Machine-learning estimates, not calculations

alpha-Al2O3, Hf replacing an Al atom next to a P_Al substitution / ML-predicted HSE06 / binding energy (positive if they attract) (Hf_Al(+1) + P_Al(0) → Hf_Al–P_Al(+1)) 1.23 eV
silicon, germanium atom occupying a silicon site paired with a Cl_i interstitial / surrogate HSE06 / binding energy in the neutral charge state -0.05 eV
4H-SiC, extra N atom between lattice sites directly beside O substituting for Si / ML-HSE06 / energy lowering upon pairing, O_Si(+1) + N_i(+1) → O_Si–N_i(+2) 2.03 eV
wurtzite ZnO, complex of P on the O site and a Mn_i interstitial / ML-HSE06 / binding energy (positive if they attract) (between neutral defects) 1.86 eV
c-BN, As_B-Cl_i pair / ML-estimated HSE06 / energy lowering upon pairing, As_B(+1) + Cl_i(0) → As_B–Cl_i(+1) 1.91 eV
cubic diamond (C), O on C's site next to Te on C's site / estimated HSE06 / binding energy for E_F pinned at the valence band's top 0.95 eV
hexagonal GaN, nearest-neighbor pair of an extra, interstitial fluorine atom and a vacant nitrogen site / ML-estimated HSE06 / binding energy evaluated at the conduction band's bottom 1.6 eV
diamond-cubic Ge (Fd-3m), Ga_Ge-Mg_Ge pair / surrogate HSE06 / binding energy of the -3 complex -0.91 eV
bixbyite Y2O3, interstitial H atom directly beside the Nb-on-Y substitution / estimated HSE06 / complex binding energy for total charge +1 1.23 eV
bulk 2H-WSe2, Be interstitial and the Be_W substitutional defect side by side / ML-estimated HSE06 / defect-pair binding energy for Be_W(-2) + Be_i(+2) → Be_W–Be_i(0) 2.3 eV
periclase (MgO), phosphorus replacing a magnesium atom next to a Be_i interstitial / surrogate HSE06 / binding energy, neutral complex from neutral partners 3.44 eV
m-HfO2, nearest-neighbour pair of substitutional Ta on the Hf site and an interstitial K atom / estimated HSE06 / binding energy (positive if they attract) (between neutral defects) 0.94 eV
wurtzite AlN, Be on the Al site complexed with a vanadium interstitial / surrogate HSE / association energy for (Be_Al-vanadium_i)[+1] formed from Be_Al[-1] + vanadium_i[+2] (positive = bound) 2 eV
HfZrO4 (Pc), O interstitial beside a Zn_Hf substitution, an ordered alloy / ML-HSE06 / binding energy for all-neutral constituents 1.48 eV
ZB GaAs, magnesium on the gallium site paired with a manganese interstitial / ML-estimated HSE06 / binding energy with the Fermi level at the conduction band's bottom 0.21 eV
In0.5Ga0.5As, with In and Ga in alternate (001) planes (the real alloy is mostly random), Be_Ga substitutional defect adjacent to a single Ca atom replacing Ga / ML-HSE06 / binding energy (attraction positive) for Be_Ga(-1) + Ca_Ga(-1) + h⁺ → Be_Ga–Ca_Ga(-1) 0.05 eV
zinc-blende ZnSe (F-43m), Sr on the Zn site beside Sc on the Zn site / ML-HSE06 / binding energy (Fermi level at mid-gap) 0.05 eV
bixbyite In2O3 (Ia-3), S replacing an O atom beside a Re atom occupying an In site / ML-predicted HSE06 / charge-neutral pair binding energy 0.33 eV
anatase TiO2, Be on Ti's site next to Nb on Ti's site / estimated HSE06 / charge-conserving binding energy for Be_Ti(+1) + Nb_Ti(+1) → Be_Ti–Nb_Ti(+2) 0.14 eV
β-Si3N4 (P63/m), Mg_Si-Sn_Si complex / estimated HSE06 / binding energy for Mg_Si(-1) + Sn_Si(0) → Mg_Si–Sn_Si(-1) 0.04 eV
α-quartz SiO2, Li interstitial beside a K interstitial / ML-estimated HSE06 / stabilization energy of the pair in K_i(+1) + Li_i(+1) → K_i–Li_i(+2) -1.02 eV
monoclinic ZrO2 (P21/c), C_O-In_Zr complex / ML-HSE06 / binding energy of the +1 complex 1.04 eV
Si2N2O (Cmc21), complex of Se at a site normally held by O and Cl at a site normally held by O at nearest-neighbour separation / ML-predicted HSE06 / pair binding energy for a Fermi level at the conduction band's bottom -0.37 eV
InGaZnO4 (P2/m), Al atom occupying an In site next to Re substituting for Ga, an ordered alloy / ML-estimated HSE06 / binding energy (positive if they attract) (Al_In(0) + Re_Ga(+2) → Al_In–Re_Ga(+2)) 0.09 eV